{"formula": "AgRh2Se2", "sg": "R3m, #160", "xc": "ML-r2SCAN meta-GGA", "states at Fermi level [per eV per atom]": 0.47}
{"formula": "In2Ga4Sb", "sg": "P2/m, #10", "xc": "ML-r2SCAN meta-GGA", "states at Fermi level [per eV per atom]": 0.39}